Approximate values from a learned model for known or invented materials (not first-principles results):

1. HGeON in Cmce, (001) slab: ML-DFT (r2SCAN) surface formation energy 0.81 J/m2
2. CdGaSbS in R3m, (11-20) slab: ML-DFT (r2SCAN) surface formation energy 0.47 J/m2